Q: What does ML-r2SCAN give for CoCr3 (space group #223)?
A: The sunlight absorbed by an opaque piece is 38.1 %.

Task: estimate the ML-r²SCAN+rVV10 result for RhTe2 (space group #5).
Answer: sunlight absorbed by an opaque piece 47.8 %

Q: What does ML-r2SCAN give for RuY4Zn3 (space group #123)?
A: The sunlight absorbed by an opaque piece is 46.4 %.

Task: estimate the ML-r2SCAN result for Cu3Ga9Mg (space group #12).
Answer: sunlight absorbed by an opaque piece 18.2 %

Q: What does ML-r2SCAN give for BCuGaMg (space group #216)?
A: The sunlight absorbed by an opaque piece is 35.0 %.

Task: estimate the ML-r2SCAN result for In2MgSrZn (space group #107).
Answer: sunlight absorbed by an opaque piece 35.5 %

Q: What does ML-r2SCAN give for CaGaRh (space group #189)?
A: The sunlight absorbed by an opaque piece is 37.5 %.

Q: What does ML-r2SCAN give for Ba8Pd2PtRh (space group #65)?
A: The sunlight absorbed by an opaque piece is 52.6 %.

Q: What does ML-r2SCAN give for YZrMg6 (space group P4/mmm)?
A: The sunlight absorbed by an opaque piece is 42.4 %.

Q: What does ML-r2SCAN give for HfMoNbPt (space group #216)?
A: The sunlight absorbed by an opaque piece is 39.4 %.

Q: What does ML-r2SCAN give for V2Fe2Mo5 (space group Pmma)?
A: The sunlight absorbed by an opaque piece is 34.0 %.

Q: What does ML-r2SCAN give for Au9MnSb2TeZn (space group #123)?
A: The sunlight absorbed by an opaque piece is 30.4 %.